Surrogate-model predictions for possibly hypothetical materials

Hf4Co3Pd (R-3m)
functional: ML-r2SCAN meta-GGA
formation energy: -0.44 eV/atom

GaPrBa2S5 (No. 12)
functional: ML-r2SCAN+rVV10
formation energy: -2.07 eV/atom

Sn4MnTa (No. 47)
functional: ML-r2SCAN meta-GGA
formation energy: 0.08 eV/atom

Cs3Rh2H9 (P6/m)
functional: ML-r2SCAN meta-GGA
formation energy: -0.35 eV/atom